Machine-learning estimates, not calculations

compound; method; work of separation [J/m²]
P63/mmc Zr(10-10) deposited on Fm-3m HfC(100); ML-estimated r2SCAN+rVV10; 3.29